A fitted model's guesses (not calculations).

Within ML-r2SCAN+rVV10, In5La3Se12 in Ia-3d, no. 230 is found to have a valence-band density-of-states effective mass of 3.76 m0.
C14H14ClNS5 in P2_1, no. 4 was studied in ML-r2SCAN+rVV10, where its valence-band density-of-states effective mass equals 8.1 m0.
Within ML-DFT-r2SCAN, MgSb2 in P21/c is found to have a valence-band density-of-states effective mass of 0.99 m0.
Within ML-r2SCAN+U, Sc3Cr2Ti(PO4)6 in P1 is found to have a valence-band density-of-states effective mass of 11.7 m0.
Within ML-DFT-r2SCAN, BaSr7Si4Se6 in P21/m is found to have a valence-band density-of-states effective mass of 1.95 m0.
Tl16RbFr3Br20 in C2/c, no. 15 was studied in ML-r2SCAN+rVV10, where its valence-band density-of-states effective mass equals 1.74 m0.
Within ML-r2SCAN+rVV10, C6H4FNO in P21/c is found to have a valence-band density-of-states effective mass of 7.8 m0.
CuLiLa2O2S2 in P-4m2, no. 115 was studied in ML-DFT-r2SCAN, where its valence-band density-of-states effective mass equals 2.97 m0.
Within ML-r2SCAN+rVV10, Ca2Na2CsBr7 in I4/mmm, no. 139 is found to have a valence-band density-of-states effective mass of 6.5 m0.
Within ML-r2SCAN+U, orthorhombic perovskite GaYbO3 is found to have a valence-band density-of-states effective mass of 7.3 m0.
Within ML-r2SCAN+rVV10, Na2OsCl2F4 in Fmmm is found to have a valence-band density-of-states effective mass of 6.7 m0.
Within ML-r2SCAN+rVV10, Al2InCsS8 in R-3, no. 148 is found to have a valence-band density-of-states effective mass of 4.6 m0.
BaBe2As2 in P21/m was studied in ML-DFT-r2SCAN, where its valence-band density-of-states effective mass equals 0.88 m0.
Within ML-DFT-r2SCAN, MoGaLaO6 in P4_2nm, no. 102 is found to have a valence-band density-of-states effective mass of 3.50 m0.
TiSc3Zr2Br21 in Pc, no. 7 was studied in ML-r2SCAN+rVV10, where its valence-band density-of-states effective mass equals 5.8 m0.
CuBrF in P21/c was studied in ML-r2SCAN+rVV10, where its valence-band density-of-states effective mass equals 5.4 m0.
Within ML-r2SCAN+rVV10, YAgRbCl5 in C2/c, no. 15 is found to have a valence-band density-of-states effective mass of 5.2 m0.
Within ML-r2SCAN+rVV10, Rb2Sr2O3 in C2/m is found to have a valence-band density-of-states effective mass of 6.7 m0.
C15H14B2 in Fdd2, no. 43 was studied in ML-r2SCAN+rVV10, where its valence-band density-of-states effective mass equals 9.2 m0.
Within ML-r2SCAN+rVV10, O14H16 in P-1, no. 2 is found to have a valence-band density-of-states effective mass of 14.9 m0.
Within ML-r2SCAN+rVV10, C12H8O4Pt in C2/m is found to have a valence-band density-of-states effective mass of 6.9 m0.
GaSr2GePH2 in P2_1, no. 4 was studied in ML-DFT-r2SCAN, where its valence-band density-of-states effective mass equals 0.95 m0.
Pd2Y2Ca6Br6O13 in C2/m, no. 12 was studied in ML-DFT-r2SCAN, where its valence-band density-of-states effective mass equals 5.3 m0.
Ac2Cs3Br9 in R-3c, no. 167 was studied in ML-r2SCAN+rVV10, where its valence-band density-of-states effective mass equals 4.2 m0.